Machine-learning estimates, not calculations

ML-r2SCAN+rVV10 predicts that rhombohedral RbLuO2(10-14) covered by M-LiTa3O8(110) has a work of separation per unit area of 0.7 J/m^2.
ML-r2SCAN+rVV10 gives rhombohedral cadmium chloride (0001) covered by trigonal discandium carbide (0001) (remark: this method failed a lab check: work of separation) a work of separation per unit area of 2.42 J/m^2.